# Machine-learning estimates (not calculations)

ML-HSE06 predicts that MgRu3 (#164) has a predicted band gap of 0.00 eV.

ML-HSE06 gives LiEu3GeO4Cl3 (#53) a predicted band gap of 2.55 eV.

ML-HSE06 gives Hg2OBr2 (#141) a predicted band gap of 2.22 eV.

ML-HSE06 predicts that Ba12Sb2As3P3 (#217) has a predicted band gap of 1.40 eV.

ML-HSE06 predicts that K3Ta3Si2O13 (P-62m) has a predicted band gap of 4.56 eV.

ML-HSE06 gives Sr3In3As3Se2S (#25) a predicted band gap of 1.04 eV.

ML-HSE06 gives MgZr5S8 (#119) a predicted band gap of 0.00 eV.

ML-HSE06 predicts that Ba15Hf4Zr2N18 (#62) has a predicted band gap of 2.24 eV.

ML-GW (G₀W₀@r²SCAN) predicts that Cs2NaAlF6 (#225) has a predicted band gap of 11.18 eV.

ML-HSE06 gives HfZrI8 (#2) a predicted band gap of 2.53 eV.

ML-HSE06 predicts that BaLaYHfO6 (#14) has a predicted band gap of 5.85 eV.

ML-HSE06 gives CeGdAg2O2Se2 (P4mm) a predicted band gap of 1.82 eV.